A fitted model's guesses for real and hypothetical materials

With ML-DFT (r2SCAN), we obtain for the (10-10) surface of trigonal MgIn2Si2 (space group #164) a surface energy γ of 0.6 J/m².
Calculations on the interface of In0.125Ga0.875As0.125Sb0.875 with In0.125Ga0.875As0.625Sb0.375 on InP(001) with ML-HSE06 + SOC (remark: this method failed a lab check) yield a conduction band step from the first layer to the second layer of -0.4 eV.
Calculations on the (201) surface of monoclinic Hg2GeS4 (space group #12) (from the bulk band edges) with ML-DFT (r2SCAN) yield an ionization potential of 6.2 eV.
Calculations on CuSc6Br10 (space group P-1) with ML-r2SCAN+rVV10 yield an E_form of -1.6 eV/atom.
Calculations on InAlAs2(001) with a TaNi2 overlayer with ML-r2SCAN with HSE06 band edges (remark: this method failed a lab check) yield an E_c − E_F at the interface of 0.6 eV.
With ML-DFT (r2SCAN), we obtain for orthorhombic CsY2CuS4 (space group #36) a predicted bandgap of 1.3 eV.
With ML-DFT (r2SCAN), we obtain for a neutral vanadium-site vacancy (v(V)) in cubic V3Fe (space group #223) (V-rich) a formation enthalpy of 3.2 eV.
With ML-DFT (r2SCAN), we obtain for amorphous La44Al42Si14 oxide (remark: a learned potential made the glass) an energy of formation (E_form) of -3.4 eV/atom.
Calculations on amorphous Nb21.9Ga9.4O68.8 with ML-r2SCAN with HSE06's shift (remark: a learned potential made the glass; this method failed a lab check) yield a predicted E_g (Tauc) of 4.3 eV.
Calculations on CaYZrPt2 (space group I-4m2) with ML-DFT (r2SCAN) yield a plasma frequency of 3.0 eV.
With ML-r2SCAN+rVV10, we obtain for rhombohedral Cs8H5F3 (space group #166) an effective hole mass of 1.3 mₑ.
With ML-DFT (r2SCAN), we obtain for the (10-13) surface of trigonal Mg2Ti2N (space group #164) a work function φ of 3.7 eV.
Calculations on the (001) surface of orthorhombic Rb2AgTaS4 (space group #70) with ML-DFT (r2SCAN) yield an ionization potential of 4.9 eV.
Calculations on LiPd(0001) grown on cubic HfO2(110), lattice match 2 with ML-r2SCAN+rVV10 (remark: this method failed a lab check) yield a work of separation (WoS) of 1.7 J/m².
With ML-DFT (r2SCAN), we obtain for orthorhombic LiAl2PSe2 (space group #36) an optical dielectric constant calculated with r2SCAN of 5.4.
Calculations on hexagonal Zr6IrSn2 (space group #189) with ML-DFT (r2SCAN) yield a bulk modulus B of 120 GPa.
With ML-r2SCAN with HSE06 band edges, we obtain for MgCu2 on AlN(0001) (remark: this method failed a lab check) an E_c − E_F at the interface of 2.9 eV.
Calculations on the (100) surface of tetragonal InCrAsO6 (space group #102) (from the bulk band edges) with ML-DFT (r2SCAN) yield an ionization potential of 7.2 eV.
Calculations on Ge(001) with a FeB4 overlayer with ML-r2SCAN with HSE06 band edges (remark: this method failed a lab check) yield an E_c − E_F at the interface of 0.6 eV.
With ML-DFT (r2SCAN), we obtain for trigonal Li20Cd5Ge6C4O35 (space group #156) an ε_s of 9.
Calculations on I-42m NiSi3P4(102) on Imma SiB3(110), fit 2 with ML-r2SCAN+rVV10 (remark: this method failed a lab check) yield a work of separation (WoS) of 2.3 J/m².
With ML-DFT (r2SCAN), we obtain for Ca7CoPd4 (space group Cm) a plasma frequency of 2.1 eV.
Calculations on the interface of InAsP (P fraction 0.75) with CdSSe (Se fraction 0.0625) on GaAs(110) with ML-HSE06 + SOC (remark: this method failed a lab check) yield a conduction band step from the first layer to the second layer of -0.2 eV.
Calculations on LaMg2Zn3FePd5 (space group Pmn21) with ML-DFT (r2SCAN) yield a shear modulus μ of 33 GPa.